Predictions of a model fitted to DFT for real and hypothetical materials (not calculations)

orthorhombic PdNb4Si (space group P2_12_12_1) was studied in ML-r2SCAN, where its estimated Eg equals 0.0 eV.
a-Zn–W–In–O (32.1 at.% Zn, 6 at.% W, 4.7 at.% In and 57.2 at.% O) was studied in ML-r2SCAN+rVV10 (remark: a learned potential made the glass), where its formation energy relative to the pure elements equals -1.7 eV/atom.